Output of a DFT surrogate for possibly hypothetical materials (not first-principles results).

1. SbN5 (Cmcm), (041) surface: ML-r2SCAN+D4 surface energy 0.11 J/m2
2. AgCuAl2Te2Se2 (C2), (20-1) surface: ML-r2SCAN+rVV10 surface energy 0.50 J/m2
3. Ga<sub>2</sub>IrLi<sub>6</sub> (R-3m, rhombohedral), (11-20) surface plane: ML-r²SCAN surface energy 0.75 J/m2
4. Ga<sub>2</sub>MgSiP<sub>4</sub> (I-42m, tetragonal), (100) surface plane: ML-r²SCAN surface energy 1.03 J/m2
5. SnCu<sub>2</sub>SiSe<sub>4</sub> (P3<sub>1</sub>21, trigonal), (01-12) surface plane: ML-r²SCAN surface energy 0.25 J/m2
6. Fe<sub>2</sub>Zr (P6<sub>3</sub>/mmc, hexagonal), (10-10) surface plane: ML-r²SCAN surface energy 2.37 J/m2
7. SnNi<sub>7</sub> (Fm-3m, cubic), (111) surface plane: ML-r²SCAN surface energy 1.67 J/m2
8. Ba6Hf3O14 (P3), (10-10) surface: ML-r²SCAN surface energy 0.81 J/m2
9. V3AlBi (Pm), (10-1) surface: ML-r2SCAN+rVV10 surface energy 1.16 J/m2
10. CrBaSb<sub>3</sub>Se<sub>3</sub>S<sub>4</sub> (I4<sub>1</sub>/amd, tetragonal), (105) surface plane: ML-r2SCAN+rVV10 surface energy 0.43 J/m2
11. BiAu<sub>2</sub>Ca<sub>3</sub> (P-3m1, trigonal), (01-11) surface plane: ML-r2SCAN+rVV10 surface energy 0.74 J/m2
12. Ta<sub>3</sub>ZrN<sub>6</sub> (P2<sub>1</sub>/m, monoclinic), (011) surface plane: ML-r²SCAN surface energy 1.48 J/m2
13. Al<sub>4</sub>V<sub>7</sub>N<sub>4</sub> (Immm, orthorhombic), (001) surface plane: ML-r²SCAN surface energy 1.37 J/m2
14. MgN<sub>2</sub> (I4<sub>1</sub>22, tetragonal), (100) surface plane: ML-r²SCAN surface energy 0.79 J/m2
15. TiAg<sub>2</sub>Se<sub>3</sub> (C2/m, monoclinic), (131) surface plane: ML-r²SCAN surface energy 0.27 J/m2
16. ordered CdTe<sub>0.2</sub>Se<sub>0.8</sub> (R3m, rhombohedral), (10-17) surface plane: ML-r2SCAN+rVV10 surface energy 0.47 J/m2
17. Ti4AlO2 (R-3m), (10-14) surface: ML-r²SCAN surface energy 1.65 J/m2
18. ScPd5Sr (P4/mmm), (113) surface: ML-r²SCAN surface energy 1.22 J/m2
19. Ag4In2Ga5 (Immm), (103) surface: ML-r²SCAN surface energy 0.58 J/m2
20. TeSr<sub>3</sub>Ag<sub>4</sub> (Pm, monoclinic), (010) surface plane: ML-r²SCAN surface energy 0.59 J/m2
21. NdLuO3 (P63cm), (21-30) surface: ML-r2SCAN+rVV10 surface energy 1.30 J/m2
22. Pt<sub>4</sub>Ag<sub>2</sub>Y<sub>8</sub>S<sub>13</sub> (Fmmm, orthorhombic), (012) surface plane: ML-r²SCAN surface energy 0.69 J/m2
23. FeCsF<sub>4</sub> (Cmcm, orthorhombic), (110) surface plane: ML-r2SCAN+U surface energy 0.32 J/m2
24. TiAlBiBaO<sub>6</sub> (F-43m, cubic), (210) surface plane: ML-r²SCAN surface energy 0.96 J/m2
25. Ta<sub>2</sub>LaBaO<sub>3</sub>N<sub>3</sub> (P1, triclinic), (-111) surface plane: ML-r²SCAN surface energy 1.37 J/m2
26. NaCrSi2O6 (C2/c), (22-1) surface: ML-r2SCAN+rVV10 surface energy 1.54 J/m2
27. InBa<sub>2</sub>La<sub>5</sub> (Pbam, orthorhombic), (010) surface plane: ML-r2SCAN+rVV10 surface energy 0.68 J/m2
28. Zn<sub>8</sub>Cd<sub>7</sub>GdGeTe<sub>7</sub>Se<sub>8</sub> (R3m, rhombohedral), (01-15) surface plane: ML-r2SCAN+rVV10 surface energy 0.53 J/m2
29. CuInTeS (Cc), (11-1) surface: ML-r2SCAN+rVV10 surface energy 0.54 J/m2
30. Cs2ZnGeS4(012) surface (Fddd, orthorhombic): ML-r²SCAN surface energy 0.15 J/m2
31. Mn<sub>7</sub>HfGe<sub>5</sub> (I4/mmm, tetragonal), (321) surface plane: ML-r²SCAN surface energy 1.39 J/m2
32. Ti<sub>2</sub>PbSrO<sub>6</sub> (I4mm, tetragonal), (114) surface plane: ML-r²SCAN surface energy 1.07 J/m2